R-3c PrAlO3(01-12) on P-1 In4Sn3O12(001) by ML-r²SCAN+rVV10 (remark: this method failed a lab check) => separation work 2.13 J/m^2
GaZr$_{2}$ (I4/mcm, No. 140), V$_\text{Zr}$ migration, path: the easiest by ML-r²SCAN on a learned potential's paths => activation energy for migration 0.99 eV
BaY$_{2}$Te$_{4}$ (Pnma, No. 62), neutral missing Te atom, Te-rich by ML-r²SCAN+rVV10 => formation energy E$_{f}$ 3.90 eV
cubic PtAl(110) grown on trigonal AlPO$_{4}$(10$\bar{1}$0), lattice match 2 by ML-r²SCAN+rVV10 (remark: this method failed a lab check) => separation work 0.91 J/m^2
Ba$_{2}$PrP$_{9}$ (P2$_{1}$/m, No. 11), V$_\text{Pr}$ migration, ion charge: 3, path: the easiest by ML-r²SCAN on a learned potential's paths => activation energy for migration 1.93 eV
Mn3Al2Si4 (I4/mmm) by ML-r²SCAN+rVV10 => predicted energy gap 0.00 eV
amorphous Fe49Co27Al17C7 by ML-r2SCAN (remark: a learned potential made the glass) => formation energy relative to the pure elements 0.03 eV/atom
BaRuSnP (Cm, No. 8), (22$\bar{1}$) slab by ML-RPBE => hydrogen adsorption energy calculated with the RPBE functional -0.36 eV
HfNi$_{2}$Si$_{2}$ contact to CdS(10$\bar{1}$0) by ML-r²SCAN with HSE06 band edges (remark: this method failed a lab check) => n-type Schottky barrier height 0.19 eV
Tl$_{3}$MgCd$_{2}$F$_{9}$ (P$\bar{3}$m1, No. 164) by ML-r2SCAN => predicted energy gap 4.50 eV
wurtz-stannite Cu$_{2}$MgSiS$_{4}$(010) grown on marcasite-type OsSb$_{2}$(010) by ML-r²SCAN+rVV10 (remark: this method failed a lab check) => separation work 0.46 J/m^2
Mg$_{2}$ZnWN$_{4}$ (I$\bar{4}$2m, No. 121) by ML-r2SCAN => valence-band hole effective mass 1.50 m₀